Neither calculated nor measured, every value below is a machine-learned model's estimate of what the named method would find. Some random noise has been added.

Within the surrogate DFT-HSE06 approximation, the E<sub>bind</sub> (neutral pair from neutral constituents, positive = bound) for P on O's site next to interstitial Mn in Si2N2O (Cmc21) takes the value 4.4 eV.
We consider a complex of a vanadium interstitial and Sr on a lattice site in diamond cubic elemental silicon, for which the surrogate DFT-HSE06 binding energy for neutral defects (energy cost of separating the pair) is 2.2 eV.
The vacancy-dopant cluster binding energy (amount by which the neutral cluster lies below all its isolated neutral parts) that surrogate DFT-HSE06 assigns to a vacant site bordered by one N and two S in substitutional positions in diamond-cubic germanium (Fd-3m, no. 227) is 6.16 eV.
Applied to the Pd(111)/wolframite-structured ZnWO4(010) interface with N at 2.9 atoms per nm² (remark: not checked against measurements), surrogate DFT-r2SCAN gives the relaxed separation energy per unit area as 0.4 J m-2.
According to surrogate DFT-r2SCAN, the dopant segregation energy (positive if the dopant prefers the semiconductor interior to every interface site) for an interface between YC2 (relaxed from COD 1532420) and Si(110) containing substitutional Sb (remark: an idealized interface) equals about -1.0 eV.
Result for the silicon–antimony complex (Si_Zr–Sb_Zr) in baddeleyite (O2Zr), surrogate DFT-HSE06 level, pair binding energy (> 0 is attractive) for neutral defects: 1.16 eV.
In surrogate r²SCAN+rVV10, the work of separation after relaxation associated with the Pd(111)/wurtzite-structured ZnO(11-20) junction incorporating Cl at an areal density of 4.6 nm^-2 (remark: this method failed a lab check: a work of adhesion's change between two substrates) is 0.6 J m-2.
If surrogate DFT-r2SCAN is used for an extra O atom between lattice sites placed at the Hf (hcp)-on-Si(001) interface (remark: an idealized interface), the resulting interfacial segregation energy is -2.5 eV.
The entry for the Mg-on-Ge substitution at an interface site in the PdSi (MnP type)/Ge(111) stack (remark: an idealized interface) records the surrogate DFT-r2SCAN interface segregation energy (lowest-energy interface site minus semiconductor bulk site) as -2.31 eV.
With exchange and correlation described by surrogate DFT-HSE06, the binding energy of the complex for neutral defects (> 0 is attractive) for the V_La–Sb_O pair in A-lanthanum oxide is about 3.9 eV.
